# Output of a DFT surrogate (not calculations)

Calculations on a-SiO2/(Pm,Cs)Ox/a-HfO2 (interlayer with Pm:Cs = 50:50 and 3.6×10¹⁴ cations cm⁻²) with ML-r2SCAN meta-GGA (remark: a learned potential made the glass; this method failed a lab check; the HfO2 is largely crystalline) yield a threshold shift of -1.26 V.
With ML-r2SCAN meta-GGA, we obtain for CsPaS3 (space group Pm-3m, cubic) an electronic permittivity by r2SCAN of 7.5.
With ML-r2SCAN meta-GGA, we obtain for amorphous Si63La27Hf10 oxynitride with 46% N (remark: a learned potential made the glass) a static dielectric constant of 14.
With ML-HSE06 hybrid DFT, we obtain for SrAgBiClF6 (space group C2/c, monoclinic) an estimated band gap of 2.1 eV.
Calculations on Tl2NaCuF6 (space group Fm-3m) with ML-HSE06 hybrid DFT yield an electronic permittivity of 3.3.
Calculations on a two-layer Pd3S2 slab with ML-r2SCAN+rVV10 (remark: this method failed a lab check) yield a work of separation of 0.50 J/m².
Calculations on BaAl2O4 (space group Ama2) with ML-r2SCAN meta-GGA yield an energy of formation of -3.3 eV/atom.
Calculations on the cubic AgBr(100)/hexagonal Si3N4(10-10) interface with ML-r2SCAN+rVV10 with HSE06 band edges yield a valence offset (film less substrate) of 0.7 eV.
Calculations on Y2VAgO (space group P4/mmm) with ML-r2SCAN meta-GGA yield a plasma frequency of 2.4 eV.
With ML-r2SCAN+rVV10, we obtain for the (131) surface of CsGeSe2 (space group C2/m) a surface energy of 0.2 J/m2.
With an ML model of a dielectric-dependent hybrid + spin-orbit coupling, we obtain for β-Al0.25In0.25Ga1.5O3/β-Al0.75Ga1.25O3 on β-In0.25Ga1.75O3(010) (remark: this method failed a lab check) an electron barrier from the first layer into the second of 0.7 eV.
With ML-HSE06 + spin-orbit coupling, we obtain for the Al0.6875Ga0.3125As0.75P0.25/Zn0.5Hg0.5Se heterojunction, strained to InP (001) (remark: this method failed a lab check) a hole barrier from the first layer into the second of 0.3 eV.
Calculations on SrSb(BO3)2 (space group Cm) with ML-r2SCAN meta-GGA (remark: without LO-TO splitting) yield a top optical phonon of 1375 cm-1.
Calculations on the tin–beryllium anti-site defect pair in Be5Sn10As4N6 (space group Pm, monoclinic) (charge: 0) with ML-r2SCAN meta-GGA yield an energy to exchange two nearby atoms of 1.9 eV.
With ML-r2SCAN meta-GGA, we obtain for BaAlO2(O2) (space group C222_1, orthorhombic) an estimated band gap of 0.6 eV.
With ML-r2SCAN meta-GGA, we obtain for Sr24Ir7RhN24 (space group P-31m, trigonal) (remark: without LO-TO splitting) a top optical phonon of 852 cm-1.
Calculations on the tetragonal BaSe3(100)/rhombohedral In6WO12(0001) interface with ML-r2SCAN+rVV10 with HSE06 band edges yield a valence offset (film less substrate) of 2.2 eV.
Calculations on Hg3BeTe4 (space group I-42m, tetragonal) with ML-r2SCAN, quasi-harmonic to first order yield a mean linear thermal expansion at 300 K by r2SCAN of 8 10⁻⁶/K.
With ML-DFT (PBEsol), we obtain for Ca4Ga2Ge5 (space group P2/m, monoclinic) a bulk modulus of 53 GPa.
With ML-r2SCAN+rVV10, we obtain for Si2N2O(010) (sinoite type) covered by Ru(0001) (remark: this method failed a lab check) a work of separation of 2.5 J/m².
With ML-r2SCAN+D3, we obtain for amorphous Sb23Te77 (remark: a learned potential made the glass) a formation energy of 0.0 eV/atom.
With ML-r2SCAN meta-GGA, we obtain for TeMoO6 (space group P2_1/c, monoclinic) (remark: without LO-TO splitting) a top optical phonon of 958 cm-1.
Calculations on melt-quenched amorphous La0.36Ti0.34Al0.23Y0.07Ox with ML-r2SCAN+rVV10 (remark: a learned potential made the glass) yield a formation energy of -3.5 eV/atom.
With an ML model of a learned potential, we obtain for amorphous As32S57Se11 a density of 3.0 g/cm³.